Learned estimates of DFT results for real and hypothetical materials.

When Os(0001)/Si2N2O(010) is calculated with ML-r2SCAN+rVV10 with HSE06 band edges, the Schottky barrier to the conduction band is 4.31 eV.
When cesium-site barium (Ba_Cs) in Cs3Sc3Zn2CdTe6S3 (space group C2/m) is calculated with an ML model of the study of a defect (r2SCAN+rVV10, against HSE06's band edges) (remark: further charges may be stable), the E_f(defect) at E_F = (E_V + E_C)/2 for the most favorable chemical potentials is 0.66 eV.